According to ML-r2SCAN, the gold iridium phosphide AuIr6P4 in P-6m2 has an elastic tensor component C12 of 210 GPa.
At the ML-r2SCAN level, AgSThN in Pnnm shows an elastic tensor component C12 of 64 GPa.
According to ML-r2SCAN, SiPt2Al in I4/mmm has an elastic tensor component C12 of 174 GPa.
At the ML-r2SCAN level, LaAl4Si6Pd2Pt10 in I4mm shows an elastic tensor component C12 of 139 GPa.
According to ML-r²SCAN+rVV10, SnLi7TeP7Se28 in P-1 has an elastic tensor component C12 of 11 GPa.
At the ML-r2SCAN level, the lanthanum titanium nitride La4TiN5 in I4 shows an elastic tensor component C12 of 81 GPa.
According to ML-r2SCAN, Ga2MnSeS3 in P1 has an elastic tensor component C12 of 32 GPa.
At the ML-r²SCAN+U level, Ta2CoTe2O10 in P-1 shows an elastic tensor component C12 of 50 GPa.
At the ML-r2SCAN level, the zinc silicide ZnSi23 in Pm-3n shows an elastic tensor component C12 of 52 GPa.
According to ML-r2SCAN, intermetallic La3Ag4Au2 in C2/m has an elastic tensor component C12 of 67 GPa.
According to ML-r2SCAN, Ir2Ca3Zn2 in C2/m has an elastic tensor component C12 of 44 GPa.
According to ML-r²SCAN+rVV10, the scandium arsenide ScAs2 in P21/m has an elastic tensor component C12 of 52 GPa.
According to ML-r2SCAN, intermetallic Ba2InSn8 in P-1 has an elastic tensor component C12 of 25 GPa.
At the ML-r2SCAN level, the strontium lanthanum fluoride SrLa2F8 in C2/m shows an elastic tensor component C12 of 56 GPa.
According to ML-r2SCAN, CaLa2SbN in P4/mmm has an elastic tensor component C12 of 41 GPa.
At the ML-r2SCAN level, Ru6IrGa11V2Gd in Cm shows an elastic tensor component C12 of 115 GPa.